Estimates, from a fitted model

compound | ML-estimated formation energy [eV/atom]
HgAg3, -0.02
PN3, 0.23
Co2MnCd, 0.03
Zr3Si, -0.63
Cs3MgB2H11, -0.39
scandium dioxide (ScO2), -3.31
Ba2NCl, -1.63
Cu2.4Li0.6SbSe3, -0.37
Ga0.1Al0.9P, -0.77
Fe0.98Ni0.02N0.91, -0.21
CaWF6, -3.15
CsNiS2, -0.84
Sn8Fe4Lu, -0.15
iron(III) iodide (FeI3), -0.30
Al(BrO3)3, -0.51
Ba5SeO8, -2.61
ordered K0.5Na0.5F, -2.96
LuBe13, -0.18
GdCe3, -0.09
SnBMo, -0.23
Sm2Zn3Pb3O12, -1.93
Cu2Bi2O5 [Pna21, #33], -1.08
Cr0.46Nb0.54S2, -1.03
Rb2TiCo2Cl10, -1.62
SiSn2Ge3O10, -1.98
CaSN2, -0.58
ZrTeO5 [C2/c, #15], -2.24
Ce3CBr5 [P-1, #2], -1.93
Cd2Ni, -0.06
AlCoPt2 [Pm-3m, #221], -0.62
Tl12SiPb3Se9S2, -0.41
Rb2RuBr6, -1.19